# Neural-network predictions for real and hypothetical materials (not calculations)

With ML-DFT (r2SCAN), we obtain for a-Al–Ta–Si–O (14.1 at.% Al, 12.1 at.% Ta, 7.4 at.% Si and 66.3 at.% O) (remark: a learned potential made the glass) a static k value of 9.2.

Calculations on Rb2V3Fe2F13 (rubidium vanadium iron fluoride) (Cmmm) (at a temperature of 300 K) with ML-r²SCAN+U yield an isotope-pure lattice thermal conductivity (LTC) of 2.17 W/mK.

With ML-r²SCAN+rVV10, we obtain for Ag2MnGeTe4 (Pmn21) an E_form of -0.17 eV/atom.

Calculations on CsYZnTe3 (cesium yttrium zinc telluride) (Cmcm) with ML-r²SCAN+rVV10 yield an isotope-pure κph at T = 300 K, averaged over directions (BTE, r2SCAN) of 1.18 W/mK.

With ML-r²SCAN+rVV10, we obtain for the Ag2(OH)I(101) surface (Pnma) a specific surface energy of 0.32 J/m^2.

Calculations on a dilute Ba solute in Pd (P63/mmc) with ML-DFT (r2SCAN) yield a solution enthalpy referenced to the pure solute element of 0.21 eV.

Calculations on Mg on Sr's site in Sr3InRhO6 (R-3c) with ML-r²SCAN with HSE06 band edges (remark: further charges may be stable) yield a (0/-) CTL above the VBM of 3.26 eV.

With ML-DFT (r2SCAN), we obtain for C in Ru at 700 K a GB segregation free energy of -1.06 eV.

Calculations on Tm2Sc4Ni3O15 (thulium scandium nickel oxide) (Fd-3m) (at a temperature of 300 K) with ML-r²SCAN+U yield an isotope-pure lattice thermal conductivity (LTC) of 3.9 W/mK.

Calculations on YB12 on In2AsP(001) with ML-DFT (r2SCAN) yield an interface energy E_int of 1.44 J/m^2.

Calculations on LaSc3O6 (lanthanum scandium oxide) (Ia-3) with ML-DFT (r2SCAN) yield a CBM effective mass of 1.09 m0.

With ML-DFT (r2SCAN), we obtain for the (10-10) facet of Zr2AlS (zirconium aluminum sulfide) (P63/mmc) a work function Φ of 3.73 eV.

Calculations on LaCu5Sn intermetallic (I-4m2) with ML-hybrid DFT (HSE06) yield a predicted band-gap energy of 0.00 eV.

With ML-DFT (r2SCAN), we obtain for the Pt4Fe8Ge3Si(11-20) surface (R-3m) a r2SCAN-calculated adsorption energy E_ads for HCOO of -1.89 eV.

With ML-r²SCAN+rVV10, we obtain for polar orthorhombic hafnia-type ZrO2 (210) with a Cd (0001) overlayer (remark: this method failed a lab check) an interface separation energy of 0.70 J/m^2.

Calculations on K2HgSnO4 (potassium mercury tin oxide) (I-4) with ML-hybrid DFT (HSE06) yield a high-frequency relative permittivity of 3.29.

Calculations on ScZnAl2 intermetallic (Cmcm) with ML-DFT (r2SCAN) yield a bare plasma frequency ωpl of 4.34 eV.

Calculations on In0.875Al0.125P0.625Sb0.375/Hg0.125Cd0.875S0.0625Se0.875Te0.0625 on InSb(001) with ML-HSE06 with spin–orbit coupling (remark: this method failed a lab check) yield a band offset CBM(second layer) − CBM(first layer) of -0.16 eV.

Calculations on Bi2(SO4)3 (C2/c) with ML-DFT (r2SCAN) yield an αV/3 at 300 K of 13.4 10⁻⁶/K.

Calculations on MgB12N2 (Pm) with ML-DFT (r2SCAN) yield an E_form of -0.40 eV/atom.

Calculations on the point defect V_Si in Ac2La2Si4Se7S7 (P21/c) with ML-r²SCAN+rVV10 with HSE06 band edges (remark: further charges may be stable) yield a (+/0) CTL above the VBM of 0.81 eV.

With ML-hybrid DFT (HSE06), we obtain for the (010) facet of In3PaBr7 (indium protactinium bromide) (Cm) (from the bulk band edges) an E_vac − E_VBM of 5.76 eV.

With ML-r²SCAN+rVV10, we obtain for amorphous W58B30Ti12 oxide (remark: a learned potential made the glass) a mass density ρm of 4.55 g/cm3.

With ML-DFT (r2SCAN), we obtain for La12InGa5 intermetallic (Immm) a predicted band-gap energy of 0.00 eV.